# Learned estimates of DFT results (not first-principles results)

ML-DFT-r2SCAN run on TaPdAl (space group F-43m, no. 216) finished: m* (hole polaron) = 0.5 mₑ